# Estimates from a network trained on simulations for known or invented materials (not calculations)

We ran ML-r²SCAN with HSE06's shift on a-Ta0.57Zr0.27Ba0.16O2.12 (remark: a learned potential made the glass; this method failed a lab check) and found that its estimated optical band gap (Tauc) is 4.88 eV.
When amorphous hafnium aluminum oxynitride (Hf0.59Al0.41O1.305N0.326) is calculated with ML-r²SCAN with HSE06's shift (remark: a learned potential made the glass; this method failed a lab check), the estimated optical band gap (Tauc) is 4.21 eV.
When amorphous silicon lanthanum zirconium oxynitride (Si0.69La0.24Zr0.07O0.752N0.752) is calculated with ML-r²SCAN with HSE06's shift (remark: a learned potential made the glass; this method failed a lab check), the estimated optical band gap (Tauc) is 4.03 eV.
When a-Al0.54Ta0.46O1.96 is calculated with ML-r²SCAN with HSE06's shift (remark: a learned potential made the glass; this method failed a lab check), the estimated optical band gap (Tauc) is 4.91 eV.
We ran ML-r²SCAN with HSE06's shift on a-Se0.57As0.26Si0.17 (remark: a learned potential made the glass; this method failed a lab check) and found that its estimated optical band gap (Tauc) is 1.90 eV.
When a-S0.48Ge0.29Te0.16Si0.07 is calculated with ML-r²SCAN with HSE06's shift (remark: a learned potential made the glass; this method failed a lab check), the estimated optical band gap (Tauc) is 1.23 eV.
We ran ML-r²SCAN with HSE06's shift on a-Se0.77Te0.1Sb0.07Ge0.06 (remark: a learned potential made the glass; this method failed a lab check) and found that its estimated optical band gap (Tauc) is 1.20 eV.
When a-La0.73Y0.27Ox is calculated with ML-r²SCAN with HSE06's shift (remark: a learned potential made the glass; this method failed a lab check), the estimated optical band gap (Tauc) is 4.95 eV.
We ran ML-r²SCAN with HSE06's shift on amorphous aluminum silicon boron oxynitride (Al0.37Si0.33B0.3O0.527N0.759) (remark: a learned potential made the glass; this method failed a lab check) and found that its estimated optical band gap (Tauc) is 4.83 eV.
We ran ML-r²SCAN with HSE06's shift on amorphous lanthanum silicon oxynitride (La0.69Si0.31O1.123N0.355) (remark: a learned potential made the glass; this method failed a lab check) and found that its estimated optical band gap (Tauc) is 3.83 eV.
When a-Hf0.87Al0.12Nb0.01O1.94 is calculated with ML-r²SCAN with HSE06's shift (remark: a learned potential made the glass; this method failed a lab check), the estimated optical band gap (Tauc) is 5.20 eV.
We ran ML-r²SCAN with HSE06's shift on a-In0.92Sn0.05W0.03O1.57 (remark: a learned potential made the glass; this method failed a lab check) and found that its estimated optical band gap (Tauc) is 2.22 eV.